Estimates from a network trained on simulations for possibly hypothetical materials:

We ran ML-r2SCAN on HfW2 (Cccm) and found that its permittivity at 633 nm (ε2) is 29.5.
When Ag3Ge6Sb (P-3m1, #164) is calculated with ML-r2SCAN, the density is 6.29 g/cm³.